Q: What does ML-hybrid DFT (HSE06) give for monoclinic VAlCa2O6 (space group P2_1/c)?
A: The estimated energy band gap is 3.12 eV.

Q: What does ML-DFT (r2SCAN) give for amorphous Co62B27Si7Ga4 (remark: a learned potential made the glass; the modulus is about 15% above a fully relaxed glass's)?
A: The Young modulus is 197 GPa.

Task: estimate the ML-r2SCAN+rVV10 with HSE06 band edges result for RbSmSe2(10-14) on top of FeAs2(010) (remark: 4f levels left out).
Answer: VBO (RbSmSe2 relative to FeAs2) -0.27 eV

Task: estimate the ML-DFT-PBEsol result for LuHoCl6 (space group C2).
Answer: shear modulus 5.2 GPa

Task: estimate the ML-DD-RSH-CAM result for N incorporated on the Ge sublattice (N_Ge) in orthorhombic Ba2Ge (space group Pnma) (remark: further charges may be stable).
Answer: charge-state transition level (1+/0) referenced to the VBM 0.23 eV

Q: What does ML-HSE06 with spin–orbit coupling give for the Ge0.875Sn0.125/Si0.84375Ge0.15625 heterojunction, coherently strained to (001)-oriented Si0.875Sn0.125 (remark: this method failed a lab check)?
A: The CBO (Si0.84375Ge0.15625 relative to Ge0.875Sn0.125) is -0.46 eV.

Q: What does ML-DFT (r2SCAN) give for the hexagonal Ga2Al12Hf3B6(0001) surface (space group P-6m2)?
A: The vacuum work function is 4.32 eV.

Q: What does ML-hybrid DFT (HSE06) give for monoclinic MnLaF6 (space group P2_1/m)?
A: The estimated energy band gap is 3.87 eV.

Task: estimate the ML-hybrid DFT (HSE06) result for a S self-interstitial (S_i) in triclinic W3Te2S12 (space group P1) (remark: further charges may be stable).
Answer: charge-state transition level (1+/0) referenced to the VBM 0.32 eV

Q: What does ML-RPBE give for the monoclinic Ni3NbP3(001) surface (space group P2_1/m)?
A: The vacuum work function is 4.91 eV.

Task: estimate the ML-DFT (r2SCAN) result for TaB2/3C-SiC(100).
Answer: interface energy E_int 1.77 J/m²

Task: estimate the ML-DFT (r2SCAN) result for tetragonal Na4Nb8SiO34P4 (space group P-4m2).
Answer: effective mass of holes 5.2 m_0